formula & method & remark & predicted band gap including tail states [eV] \\
\hline
melt-quenched amorphous La0.58Si0.33Y0.09O1.052N0.409 & ML-HSE06 & a learned potential made the glass & 3.9 \\